a-Ta$_{41}$Ga$_{9}$Se$_{38}$Te$_{12}$ was studied in ML-DFT (r2SCAN) (remark: a learned potential made the glass), where its static dielectric constant equals 18.4. amorphous 71.8ZrO$_{2}$-19.9Ta$_{2}$O$_{5}$-5.8Al$_{2}$O$_{3}$-2.6Sc$_{2}$O$_{3}$ (mol%) was studied in ML-DFT (r2SCAN) (remark: a learned potential made the glass), where its static dielectric constant equals 20.7. amorphous 81.7SiO$_{2}$-13.6CaO-4.7B$_{2}$O$_{3}$ (mol%) was studied in ML-DFT (r2SCAN) (remark: a learned potential made the glass), where its static dielectric constant equals 4.95. Within ML-DFT (r2SCAN), amorphous 79.6Al$_{2}$O$_{3}$-14.6Ta$_{2}$O$_{5}$-5.8ZrO$_{2}$ (mol%) (remark: a learned potential made the glass) is found to have a static dielectric constant of 10.5. Within ML-DFT (r2SCAN), amorphous 60In$_{2}$O$_{3}$-30.4ZnO-9.6GeO$_{2}$ (mol%) (remark: a learned potential made the glass) is found to have a static dielectric constant of 15.3. Within ML-DFT (r2SCAN), amorphous Si23Ge16S28Te33 (remark: a learned potential made the glass) is found to have a static dielectric constant of 10.0. amorphous 59.2SiO$_{2}$-19.7Lu$_{2}$O$_{3}$-14.1La$_{2}$O$_{3}$-7Y$_{2}$O$_{3}$ (mol%) was studied in ML-DFT (r2SCAN) (remark: a learned potential made the glass), where its static dielectric constant equals 12.2. Within ML-DFT (r2SCAN), amorphous 37.3GeO$_{2}$-33.9SnO$_{2}$-13Ga$_{2}$O$_{3}$-15.8SiO$_{2}$ (mol%) (remark: a learned potential made the glass) is found to have a static dielectric constant of 9.6. amorphous 80BaO-20HfO$_{2}$ (mol%) was studied in ML-DFT (r2SCAN) (remark: a learned potential made the glass), where its static dielectric constant equals 16.9. Within ML-DFT (r2SCAN), a-Si$_{6}$S$_{94}$ (remark: a learned potential made the glass) is found to have a static dielectric constant of 4.51. Within ML-DFT (r2SCAN), amorphous 35.3Ta$_{2}$O$_{5}$-52.9TiO$_{2}$-11.8Nb$_{2}$O$_{5}$ (mol%) (remark: a learned potential made the glass) is found to have a static dielectric constant of 23.1. amorphous 71GeO$_{2}$-29Al$_{2}$O$_{3}$ (mol%) was studied in ML-DFT (r2SCAN) (remark: a learned potential made the glass), where its static dielectric constant equals 7.9.